Estimated by a model fitted to DFT

| compound | method | remark | result |
|---|---|---|---|
| Sn(100) on TaB(101) (CrB structure) | ML-estimated r2SCAN+rVV10 | this method has passed no lab check, and failed one on pairs that react | work of separation (WoS) 2.2 J/m2 |
| Im-3m W(110) on a R-3m LiPb(11-20) substrate | ML-estimated r2SCAN+rVV10 | - | work of interfacial separation 2.3 J/m2 |
| P-6m2 ZrTe(11-20) on a F-43m CdTe(100) substrate | ML-estimated r2SCAN+rVV10 | this method failed a lab check: work of separation | work of interfacial separation 1.1 J/m2 |
| Rh(111) in contact with ZrSi2(001) (C49 type) | ML-estimated r2SCAN+rVV10 | this method has passed no lab check, and failed one on pairs that react | work of separation (WoS) 4.5 J/m2 |
| Pmmn Cu3Sn(021) on Cmcm TiSi2(001) | ML-estimated r2SCAN+rVV10 | - | work of interfacial separation 2.3 J/m2 |
| Im-3m Nb(100) on a P63mc CdSe(11-20) substrate | ML-estimated r2SCAN+rVV10 | this method failed a lab check: work of separation | work of interfacial separation 2.3 J/m2 |
| TiAl(101) in contact with LaInO3(010) (orthorhombic perovskite type) | ML-estimated r2SCAN+rVV10 | this method failed a lab check: a work of adhesion's change between two substrates | work of separation (WoS) 3.3 J/m2 |
| P6/mmm YSi2(11-20) on a P21/m TaSe3(10-1) substrate | ML-estimated r2SCAN+rVV10 | - | work of interfacial separation 0.5 J/m2 |
| Fd-3m Ti2C(111) on a Fm-3m Ir(111) substrate | ML-estimated r2SCAN+rVV10 | - | work of interfacial separation 6.3 J/m2 |
| Fd-3m Bi2Ru2O7(110) on an I4/mmm SrO2(001) substrate | ML-estimated r2SCAN+rVV10 | this method failed a lab check: work of separation | work of interfacial separation 1.6 J/m2 |
| I4/mmm TaNi2(110) on a Fm-3m Cu(100) substrate | ML-estimated r2SCAN+rVV10 | - | work of interfacial separation 3.8 J/m2 |
| I4/mcm Ta2Si(112) on a R-3m YOF(0001) substrate | ML-estimated r2SCAN+rVV10 | this method failed a lab check: work of separation | work of interfacial separation 0.8 J/m2 |
| P63mc InN(10-10) on a Pmc21 AlInN2(100) [wurtzite (11-20)] substrate | ML-estimated r2SCAN+rVV10 | - | work of interfacial separation 2 J/m2 |
| C2/m CuAl(001) on a P-4m2 InGaAs2(001) [zincblende (100)] substrate | ML-estimated r2SCAN+rVV10 | this method failed a lab check: work of separation | work of interfacial separation 1.8 J/m2 |
| R-3 CrBr3(0001) on a F-43m AlSb(110) substrate | ML-estimated r2SCAN+rVV10 | - | work of interfacial separation 0.2 J/m2 |
| R-3m NaInS2(10-14) on a Pm-3m PbTiO3(100) substrate | ML-estimated r2SCAN+rVV10 | - | work of interfacial separation 1.2 J/m2 |
| P-6m2 ZrTe(10-10) on an I4/m Ba2CaWO6(110) substrate | ML-estimated r2SCAN+rVV10 | this method failed a lab check: work of separation | work of interfacial separation 0.5 J/m2 |
| I-42d MgGeAs2(001) on a P63/mmc YCuO2(11-20) substrate | ML-estimated r2SCAN+rVV10 | - | work of interfacial separation 1.6 J/m2 |
| P63/mmc Ti2AlC(0001) on a C2/m Zn2V2O7(111) substrate | ML-estimated r2SCAN+rVV10 | this method failed a lab check: work of separation | work of interfacial separation 4 J/m2 |
| P63/mmc ScTe(10-11) on a P-6m2 TaN(10-10) substrate | ML-estimated r2SCAN+rVV10 | - | work of interfacial separation 2 J/m2 |
| Fm-3m NbC(100) on a Cmcm Nb2B3(010) substrate | ML-estimated r2SCAN+rVV10 | - | work of interfacial separation 5.4 J/m2 |
| P-3m1 CaCd2Sb2(0001) on a R-3m RbLuSe2(10-11) substrate | ML-estimated r2SCAN+rVV10 | - | work of interfacial separation 0.4 J/m2 |
| P63/mmc YSF(0001) on a Pnma SrH2(100) substrate | ML-estimated r2SCAN+rVV10 | - | work of interfacial separation 1.1 J/m2 |
| F-43m GaSb(110) on a R-3m KErS2(10-14) substrate | ML-estimated r2SCAN+rVV10 | - | work of interfacial separation 0.4 J/m2 |
| R-3m RbSmO2(0001) on a P63mc AlN(0001)B substrate | ML-estimated r2SCAN+rVV10 | - | work of interfacial separation 0.9 J/m2 |
| Im-3m W(110) on R-3m Bi(0001) | ML-estimated r2SCAN+rVV10 | - | work of interfacial separation 1.5 J/m2 |
| Pb(111) in contact with Si3N4(10−10) (β-silicon nitride structure) | ML-estimated r2SCAN+rVV10 | this method failed its lab check | work of separation (WoS) 0.7 J/m2 |
| Pm-3m ThTe(111) on a P21/c Pt5Se4(001) substrate | ML-estimated r2SCAN+rVV10 | - | work of interfacial separation 3 J/m2 |
| Pbam Pb3O4(100) on Fm-3m SrO(100) | ML-estimated r2SCAN+rVV10 | - | work of interfacial separation 0.8 J/m2 |
| V(110) on KBr(001) (rock salt structure) | ML-estimated r2SCAN+rVV10 | this method failed a lab check: a work of adhesion's change between two substrates | work of separation (WoS) 0.5 J/m2 |
| C2/m SrBi2O4(100) on a Pm-3m CsPbBr3(110) substrate | ML-estimated r2SCAN+rVV10 | - | work of interfacial separation 0.2 J/m2 |
| P63/mmc Tl(0001) on a R-3m KErS2(10-14) substrate | ML-estimated r2SCAN+rVV10 | this method failed a lab check: work of separation | work of interfacial separation 0.5 J/m2 |